## Ca2NbN3 [Cmc21]
ML-r2SCAN results
static dielectric constant κ: 11.1